Output of a DFT surrogate for real and hypothetical materials (not calculations):

ML-r2SCAN meta-GGA gives paired Sn-on-Zr and Zr-on-Sn antisites in Zr5GaSn2 (I4/mcm) (charge: 0) a formation energy of a close antisite pair of 2.28 eV.
ML-r2SCAN meta-GGA gives paired Ho-on-Au and Au-on-Ho antisites in Ho2Au (Pnma) (charge: 0) a formation energy of a close antisite pair of 2.91 eV.
ML-r2SCAN+rVV10 predicts that paired Cu-on-Zn and Zn-on-Cu antisites in CuZn3Te4 (Pmn21) (charge: 0) has a formation energy of a close antisite pair of 0.00 eV.
ML-r2SCAN meta-GGA predicts that paired Cu-on-Ge and Ge-on-Cu antisites in TiCuGe (I4/mmm) (charge: 0) has a formation energy of a close antisite pair of 1.56 eV.